Surrogate-model predictions

We ran ML-r²SCAN+rVV10 on I4/mmm MoSi2(110) on Pmn21 Ag3PS4(010) (remark: this method failed a lab check: work of separation) and found that its ideal work of separation is 1.28 J/m2.
When Pnma Sr2Ge(001) on F-43m ZnS(100) is calculated with ML-r²SCAN+rVV10, the ideal work of separation is 1.45 J/m2.